Estimates, from a fitted model

Columns: ML-estimated band gap [eV]; ML-estimated thermal conductivity λ [W/m·K]
NaGaS2: 3.55 3.50
Y2K2Ti3O10: 3.37 2.28
EuMn1.75Mg0.25P2: 0.61 3.19
SrBr1.88I0.12: 6.01 0.80
Sc1.8Yb0.2Si2O7: 5.50 6.5
Ga6SbP5: 1.81 16.2
Na4Hg(GeTe3)2: 1.12 0.423
CsIn5Pd4Se12: 1.25 0.99
Sr2Zn(BO3)2 (space group C2/m): 5.64 2.21
Te0.9S3W2Se0.1: 1.62 22.7
Nd3MnInS7: 1.91 1.05
Rb2LiYCl6: 7.24 0.87
K4Cd6Sb2Te11: 1.33 0.465
BaDyCuS3: 2.33 1.29
LiNb3As4O12: 3.01 1.99
Na2V0.8CuP3.2O12: 2.49 2.54
Ce0.48La0.52H2.9: 1.59 3.02
Ba1.3Sr0.7InTaO6: 4.02 2.81
La0.95Ce0.05Br0.9I2.1: 3.50 0.68
In(CuSe)3: 0.93 1.12
In0.92Ga0.08P: 1.46 18.3
Tb4GaYSe9: 1.77 0.76
NaSb(GeO3)2: 3.88 2.09
ZnSe0.1S0.9: 3.36 7.9
Zn2SiS4 (space group Pnma): 3.64 2.65
Sr3Bi2Se7: 0.88 0.70
LaSbYO4Cl: 2.99 2.00
Na6CdTe4: 2.42 1.12
Nd4Se3I6: 2.52 0.72
K6Ta1.43Nb2.57S22: 1.94 1.02
SbSe0.9Te0.1Cl: 1.85 0.86
BSn6BrO7: 2.41 1.40